Estimates, from a fitted model

# ML-estimated bulk modulus [gigapascals]; ML-estimated atomic volume [Å³/atom]; ML-estimated Debye temperature [K]; ML-estimated thermal conductivity [W/(cm K)]; ML-estimated enthalpy of formation [eV/atom]
PdN2: 127 10.27 421 0.60 0.36
Yb₈Te: 22.9 37.1 133 0.0112 -0.43
Be3Al1.99Cr0.01Si6O18 [P6/mcc]: 180 11.74 803 0.101 -3.2
FeIr₃: 290 13.65 372 0.347 -0.07
Ba3Ni2: 17.6 37.1 124 0.0092 -0.05
Si₂CMo₂: 213 12.85 515 0.210 -0.26
FeHI: 20.5 20.0 178 0.0341 -0.21
CaBaNF: 60 19.41 299 0.0141 -2.1
TaCo2Al3: 179 13.53 502 0.192 -0.48
SiGeS: 43.1 20.2 353 0.066 -0.33
CrErSb₃: 79 23.6 221 0.084 -0.52
boron monoselenide (BSe): 41.0 16.40 341 0.80 -0.39
BaCr₆: 80 16.58 335 0.0500 0.17
ScCdAu₂: 110 18.36 200 0.316 -0.61
Sr2Mn2HgAs2O2: 62 19.04 228 0.0186 -1.5
Zn0.98Cr0.02S: 77 19.82 338 0.125 -1.0
KLiO: 40.6 14.94 400 0.0304 -1.6
LiBrO₃: 30.4 13.27 322 0.0143 -0.74
Zn8SO7: 126 12.94 405 0.106 -1.7
CuGe: 102 15.12 330 0.53 0.00
nickel dioxide (NiO₂): 75 9.76 472 0.61 -0.77
Fe₇BO₁₂: 191 10.03 559 0.064 -1.8
BaEuO₃: 102 16.48 318 0.0295 -3.1
Pr6SnSb2: 54 31.0 200 0.0313 -0.9
Sr₂ZnSbO₆: 149 12.57 417 0.0294 -2.5
BaSrB2O5 [P21/c]: 66 14.01 338 0.0187 -3.1
Sr₂ZnRuO₆: 152 12.39 366 0.0219 -2.1
tetragonal CuSbSeCl [P4/nmm, #129]: 36.6 24.0 198 0.0114 -0.47
Eu₆YVCu₃O₁₆: 138 12.84 372 0.0303 -2.8
Ni(AlH₄)₂: 34.2 9.12 531 0.098 -0.02
P₅Cu₆: 105 14.58 346 0.161 -0.14
Ca₁.₀₁Si₀.₉₈Fe₀.₀₁Co₀.₀₈Sn₀.₉₃O₅: 125 12.10 515 0.0322 -2.8